In place of calculations or measurements, all entries below give a machine-learned model's estimate of what the named method would yield. Some random noise has been added.

Applied to the zirconium adatom adjacent to indium on the Mo sublattice in MoS2 monolayer, estimated HSE06 gives the pair stabilization energy (energy saved by combining two neutral defects into a neutral complex) as 2.61 eV.
The estimated r2SCAN interface segregation energy (lowest-energy interface site minus semiconductor bulk site) for ZrRh3 on Si(001) with an extra scandium atom between lattice sites at the interface (remark: an idealized interface) is about -2.9 eV.
The estimated HSE06 value of the total association energy (energy released when the vacancy and all dopants come together, all species neutral) for a monovacancy with two Bi and two Ga substituted in its first shell in germanium is 4.5 eV.
Q: What is the estimated HSE06 interstitial trapping energy for interstitial vanadium added to a vacancy whose nearest neighbours include three In in diamond cubic Si (Fd-3m) (remark: all defects neutral)? A: 1.7 eV.
The relaxed work of separation for Au(111) on ZrO2(001) (baddeleyite type) with 13.7 manganese atoms per square nanometre between them (remark: this method failed a lab check: a work of adhesion's change between two substrates), according to estimated r2SCAN+rVV10, is about 2.3 J/m2.
Method: estimated r2SCAN+rVV10; property: work of adhesion (energy per area to part the interface into relaxed surfaces, leaving the impurity where the energy is lower); structure: Au(111)/rutile-type OsO2(110) with hydrogen at 2.1 atoms per nm² between film and substrate (remark: this method has passed no lab check, and failed one on pairs that react); value: 1.19 J/m2.
We report the estimated r2SCAN relaxed work of separation (impurity left on the energetically preferred surface) for the CuPd(110)-on-rutile-type RuO2(100) interface carrying a sheet density of 6.2e14 nitrogen atoms per cm² (remark: not checked against measurements) as 1.1 J/m2.
For a system consisting of Hf on Ge's site next to interstitial vanadium in diamond-cubic Ge (Fd-3m), the estimated HSE06 binding energy (positive if they attract) (between neutral defects) is 1.49 eV.
Q: What is the estimated HSE06 complex binding energy (neutral pair from neutral constituents, energy released on pairing) for aluminum in an interstitial position next to a nickel-on-germanium substitution in zinc-blende SiGe (ordered alloy)? A: 2.1 eV.
Using estimated HSE06, we find that the binding energy of the complex for neutral defects (energy released on pairing) for the complex formed by a zinc-on-cerium substitution and a platinum interstitial defect in fluorite CeO2 is 5.8 eV.
In estimated r2SCAN, the film-substrate work of separation (including relaxation, with the impurity remaining on the surface where it is more stable) associated with an overlayer of Ga(010) on rock salt-type VN(110) with boron impurities at 1.7e14 cm⁻² at the buried interface (remark: not checked against measurements) is about 1.6 J/m2.
When the In(101)/rock salt-type ZrC(001) interface after the addition of 6.3 sulfur atoms per square nanometre (remark: this method has passed no lab check, and failed one on pairs that react) is treated with estimated r2SCAN+rVV10, the work of separation after relaxation is 0.64 J/m2.
When Nb(110) deposited over chlorine at a coverage of 0.93 ML on FeB-type HfSi(210) (remark: this method has passed no lab check, and failed one on pairs that react) is treated with estimated r2SCAN+rVV10, the film-substrate work of separation (including relaxation, with the impurity remaining on the surface where it is more stable) is about 0.9 J/m2.
The short answer is that the estimated r2SCAN segregation energy (final minus initial energy as the dopant leaves the semiconductor interior for the best interface site) for indium substituting for Si at an interface site in the Y3Ge5/Si(111) stack (remark: an idealized interface) is -1.4 eV.
